Surrogate-model predictions

formula & theory & remark & result \\
\hline
YRh2(111) grown on PdCoO2(0001) & ML-estimated r²SCAN+rVV10 & - & work per unit area to separate the interface into two free surfaces 4.57 J m-2 \\
LaRh(010) grown on Ta2Se(001) & ML-estimated r²SCAN+rVV10 & - & work per unit area to separate the interface into two free surfaces 0.96 J m-2 \\
Fm-3m Au(111) on I4/mmm In(101) & ML-estimated r²SCAN+rVV10 & - & work per unit area to separate the interface into two free surfaces 1.73 J m-2 \\
Zn(0001) grown on FeSi(100) & ML-estimated r²SCAN+rVV10 & this method failed a lab check: work of separation & work per unit area to separate the interface into two free surfaces 2.62 J m-2 \\
Fm-3m Cu(100) on Pm-3m NbO(100) & ML-estimated r²SCAN+rVV10 & - & work per unit area to separate the interface into two free surfaces 3.09 J m-2 \\
Pm-3m Ni3Si(100) on Cmcm SrSn(010) & ML-estimated r²SCAN+rVV10 & - & work per unit area to separate the interface into two free surfaces 2.12 J m-2 \\
ZnSe2(100) grown on Rb2CaH4(001) & ML-estimated r²SCAN+rVV10 & - & work per unit area to separate the interface into two free surfaces 0.3 J m-2 \\
ScAl3(100) grown on Ta2B(101) & ML-estimated r²SCAN+rVV10 & - & work per unit area to separate the interface into two free surfaces 4.05 J m-2 \\
RuO2(110) grown on CsH(110) & ML-estimated r²SCAN+rVV10 & this method failed a lab check: work of separation & work per unit area to separate the interface into two free surfaces 0.85 J m-2 \\
ZnTiO3(10−14) (ilmenite type) covered by Pb(111) & ML-estimated r²SCAN+rVV10 & this method failed a lab check: a work of adhesion's change between two substrates & reversible work per unit area to separate the interface into two free surfaces 0.53 J m-2 \\
P63/mmc Zr(0001) on C2/c Pd5B2(100) & ML-estimated r²SCAN+rVV10 & - & work per unit area to separate the interface into two free surfaces 4.12 J m-2 \\
ZnWO4(010) (wolframite type) covered by Pt(001) & ML-estimated r²SCAN+rVV10 & this method failed a lab check: a work of adhesion's change between two substrates & reversible work per unit area to separate the interface into two free surfaces 0.85 J m-2 \\